compound	method	unrelaxed work of separation [J/m²]
Nb(110)/monolayer GaS junction	ML-r²SCAN+rVV10	4.6
monolayer MoSSe (S side down) on VN(100)	ML-r²SCAN+rVV10	0.7
monolayer MoSSe (S side down) on Al(100)	ML-r²SCAN+rVV10	0.5
Pd(111)/monolayer α-In2Se3 (tetrahedral In down) junction	ML-r²SCAN+rVV10	1.2
NiAl(110)/monolayer BiOI junction	ML-r²SCAN+rVV10	0.3
PdTe2/monolayer HfSe2 junction	ML-r²SCAN+rVV10	0.3
TaS2/monolayer WSe2 junction	ML-r²SCAN+rVV10	0.4
Pt(111)/monolayer phosphorene junction	ML-r²SCAN+rVV10	3.0